These calculated values have been blurred a little, so none is exact.

For In substituting for Si in plane 1 (site 1, 4 Si neighbors) at the a-Ti0.50Si0.50/Si interface, sample 8, approximate r²SCAN (VASP, relaxed, spin orbit: False) gives the segregation energy from the bulk as -0.91 eV.
The approximate HSE data give the binding energy (positive if they attract) (between neutral defects) for Ti on Al's site next to Zr on Al's site in wurtzite AlN (P63mc) as 0.8 eV.
The binding energy (positive if they attract) (La_Ca(0) + F_i(-1) → La_Ca–F_i(-1)) that approximate r²SCAN assigns to a F self-interstitial neighboring La incorporated on the Ca sublattice in α-CaF2 (remark: the host may rearrange around La_Ca–F_i(-1)) is 0.33 eV.
As for iridium containing dissolved hydrogen at 550 kelvin, the segregation energy at the deepest site with approximate r²SCAN comes out at about -0.7 eV.
Next is K interstitial migration in GaAs (F-43m, zinc-blende, q = +1), where approximate HSE puts the migration barrier (in all three dimensions) at about 1.08 eV.
The approximate HSE data give the binding energy (positive if they attract) (Zn_Al(-1) + Zr_Al(+1) → Zn_Al–Zr_Al(0)) for Zr incorporated on the Al sublattice neighboring Zn incorporated on the Al sublattice in 2H-AlN as about 0.69 eV.
Within the approximate HSE approximation, the binding energy (positive if they attract) (N_O(-1) + N_O(-1) → N_O–N_O(-2)) for N incorporated on the O sublattice neighboring N incorporated on the O sublattice in monoclinic ZrO2 (P2_1/c) takes the value -0.2 eV.
Going by approximate r²SCAN+rVV10 with HSE06 band edges, the electron barrier from the lower sheet into the upper for PbI2/arsenene bilayer should be -0.89 eV.
The value we adopt for the approximate r²SCAN transition level above valence band (-1/-2) of a C self-interstitial neighboring a substitutional Mg impurity in diamond (C) is about 3.8 eV.
The approximate HSE functional places the transition level above valence band (+5/+4) for Ta incorporated on the Hf sublattice neighboring C incorporated on the O sublattice in m-HfO2 (remark: the host may rearrange around C_O–Ta_Hf(+5); C_O–Ta_Hf(+5) may not be converged) at 2.0 eV.
Evaluating the segregation energy (from the interior of GaAs) for Ge substituting for Ga or In at the In0.5Ga0.5P/GaAs(001) interface (1.56·10¹⁴ at./cm²) with approximate r²SCAN gives about -0.08 eV.
Next is Hf incorporated on the Al sublattice neighboring Cl incorporated on the O sublattice in α-Al2O3 (R-3c), where approximate r²SCAN puts the transition level above valence band (+2/+1) at about 5.4 eV.
The approximate HSE06 + SOC functional places the shift of the electron barrier for Sb for Si in the film (site 10, with 4 Ti and 3 Si as neighbours) at a contact of amorphous Ti0.50Si0.50 on Si, wide sample 10 at 0.0 eV.
The approximate HSE number for the shift of the band offsets (AlAs less GaAs) of In substituting for Al or Ga at the AlAs/GaAs(001) interface (1.56·10¹⁴ at./cm²) is 0.0 eV.
